Predictions of a model fitted to DFT for possibly hypothetical materials (not calculations)

## Sc$_5$AsS$_6$ (space group I$\bar{4}$m2, #119), T = 300 K
ML-r2SCAN+rVV10 results
lattice thermal conductivity κ$_l$ in the c direction: 5.1 W/m·K

## EuWO$_4$F (space group P2$_1$/c, #14), T = 300 K
ML-r2SCAN results
lattice thermal conductivity κ$_l$ in the c direction: 2.52 W/m·K